Task: estimate the ML-r2SCAN result for a dilute Mn solute in Al in P63/mmc.
Answer: solution energy referenced to the solute's elemental chemical potential -0.52 eV

Q: What does ML-r²SCAN with HSE06 band edges give for a Ga_Bi center in Bi3GaO6 in Ia-3, no. 206 (in the growth limit that most favours this defect) (remark: further charges may be stable)?
A: The formation energy ΔEf with the Fermi level at the center of the bandgap is 1.20 eV.

Task: estimate the ML-r²SCAN+rVV10 result for the C8H8At2HfN2S2(010) surface in C2/c, no. 15 (from the bulk band edges).
Answer: E_vac − E_VBM 5.56 eV

Task: estimate the ML-r²SCAN with HSE06 band edges result for an As_Ge center in barium germanate in Pc, no. 7 (in the growth limit that most favours this defect) (remark: further charges may be stable).
Answer: formation energy ΔEf with the Fermi level at the center of the bandgap 0.23 eV